Rough figures, taken from calculations and perturbed at random

Task: estimate the approximate HSE06 result for N on O's site next to interstitial H in hexagonal La2O3 (P-3m1).
Answer: complex binding energy (> 0 is attractive) for (N_O–H_i)^{×} from N_O′ + H_i^{•} 1.43 eV

Q: What does approximate HSE06 give for Ge on Si's site next to Pt on Si's site in diamond cubic Si (Fd-3m)?
A: The complex binding energy (> 0 is attractive) for (Ge_Si–Pt_Si)^{×} from Ge_Si^{×} + Pt_Si^{×} is -0.32 eV.

Q: What does approximate HSE06 give for a pair made of a carbon interstitial and substitutional phosphorus in cubic diamond (C) (remark: P_C–C_i(0) is lower with its parts further apart)?
A: The complex binding energy (> 0 is attractive) for neutral defects is 4.31 eV.

Q: What does approximate HSE06 give for a pair made of a nitrogen-on-oxygen substitution and a magnesium-on-aluminum substitution in theta-Al2O3?
A: The complex binding energy (> 0 is attractive) for (Mg_Al–N_O)^{×} from Mg_Al′ + N_O^{•} is 0.3 eV.

Task: estimate the approximate HSE06 result for Sc on Zr's site next to Y on Zr's site in monoclinic ZrO2 (P21/c) (remark: the host may rearrange around Sc_Zr–Y_Zr(0); the host may rearrange around Sc_Zr(+1); the host may rearrange around Y_Zr(+1)).
Answer: complex binding energy (> 0 is attractive) for Fermi level at the host's own trapped hole's level 0.88 eV

Q: What does approximate HSE06 give for C on N's site next to C on Si's site in β-Si3N4 (P63/m)?
A: The complex binding energy (> 0 is attractive) for (C_N–C_Si)^{×} from C_N^{×} + C_Si^{×} is 1.55 eV.

Task: estimate the approximate HSE06 result for a pair made of interstitial hydrogen and interstitial hydrogen in ferroelectric orthorhombic HfO2.
Answer: complex binding energy (> 0 is attractive) for EF at midgap 0.29 eV

Task: estimate the approximate HSE06 result for Mg on Zn's site next to interstitial Zn in wurtzite ZnO (P63mc) (remark: Mg_Zn–Zn_i(+2) has rearranged away from the named sites).
Answer: complex binding energy (> 0 is attractive) for neutral defects 0.19 eV